Pd3Ni in R-3m, (11-20) surface by ML-r2SCAN meta-GGA -> tensile surface stress τ averaged over in-plane directions 1.8 N/m
LaAsN in C2 by ML-r2SCAN meta-GGA -> wavenumber of the most intense infrared band 492 cm^-1